Within ML-HSE, LaNdMnSe2O2 (space group R3) (remark: 4f levels left out) is found to have a predicted bandgap of 3.12 eV.